## ordered Mg₀.₂₅Cd₀.₂₅Hg₀.₅Se in I4̄2m, no. 121
ML-r2SCAN+rVV10 results
vibrational energy at 0 K: 24.0 meV per atom

## V₂LiTe₆O in P2/m, no. 10
ML-r2SCAN+rVV10 results
speed of sound (longitudinal): 2.87 km/s